Machine-learning estimates, not calculations

When the Cu-vacancy pair (Cuᵢ–Va_{Hf}) in monoclinic HfO₂ in P2₁/c, monoclinic is calculated with surrogate HSE06, the binding energy of the complex (energy released on pairing) for EF at midgap is 3.96 eV.
We ran estimated HSE06 on Ge on Si's site next to S on C's site in 3C-SiC in F-43m and found that its binding energy of the complex (energy released on pairing) for neutral defects is -0.09 eV.